# Approximate values from a learned model for possibly hypothetical materials (not calculations)

* P-3m1 CaZn2As2(0001) on Fm-3m Cu(111), fit 3: ML-r²SCAN+rVV10 (remark: this method failed a lab check) work of separation 1.7 J/m²
* Pm-3m Rb3AuO(110) grown on Pm-3m SrMnO3(111): ML-r²SCAN+rVV10 (remark: this method failed a lab check) work of separation 1.3 J/m²
* P63mc CdS(0001)B grown on P-3m1 CaMg2As2(0001): ML-r²SCAN+rVV10 (remark: this method failed a lab check) work of separation 1.1 J/m²
* I41/amd HfSiO4(101) grown on Pbca PdS2(001): ML-r²SCAN+rVV10 (remark: this method failed a lab check) work of separation 0.6 J/m²
* P212121 As2O5(101) grown on Cmcm Ta3N5(110): ML-r²SCAN+rVV10 (remark: this method failed a lab check) work of separation 1.5 J/m²
* Cmcm Pd3S(110) grown on P63/mmc Ru(0001): ML-r²SCAN+rVV10 (remark: this method failed a lab check) work of separation 3.6 J/m²
* I4mm Pb2ZrTiO6(110) [perovskite (100)] grown on P21/c LaTaO4(001): ML-r²SCAN+rVV10 (remark: this method failed a lab check) work of separation 1.9 J/m²
* F-43m InAs(110) grown on Pbcn MgNb2O6(100): ML-r²SCAN+rVV10 (remark: this method failed a lab check) work of separation 0.6 J/m²
* Cmc21 Sr2Nb2O7(010) on P-3m1 CaZn2P2(10-11): ML-r²SCAN+rVV10 (remark: this method failed a lab check) work of separation 0.7 J/m²
* Fm-3m Pt(111) on P2/c Lu2WO6(100): ML-r²SCAN+rVV10 (remark: this method failed a lab check) work of separation 1.2 J/m²
* R-3m Ti5Al2C3(0001) grown on Fd-3m Si(100), fit 2: ML-r²SCAN+rVV10 (remark: this method failed a lab check) work of separation 3.8 J/m²
* F-43m AlAs(110) on I4/mmm Th2N2Te(103): ML-r²SCAN+rVV10 (remark: this method failed a lab check) work of separation 1.0 J/m²
* Fm-3m NdSe(100) grown on C2/m Ga2O3(100): ML-r²SCAN+rVV10 (remark: this method failed a lab check) work of separation 0.9 J/m²
* P63/mmc LaSeF(0001) grown on Fm-3m Mg2Sn(111): ML-r²SCAN+rVV10 (remark: this method failed a lab check) work of separation 0.9 J/m²
* C2/c Pd5B2(201) grown on Pmc21 AlInN2(010) [wurtzite (10-10)]: ML-r²SCAN+rVV10 (remark: this method failed a lab check) work of separation 2.6 J/m²
* P6/mmm ScB2(11-20) grown on R32 Ni3S2(10-11): ML-r²SCAN+rVV10 (remark: this method failed a lab check) work of separation 2.7 J/m²